{"formula": "La₀.₃₄Al₀.₃₂Zr₀.₂₆Nb₀.₀₈O₁.₇₁ glass", "xc": "ML-r²SCAN+rVV10", "remark": "a learned potential made the glass", "formation energy [eV atom⁻¹]": -3.52}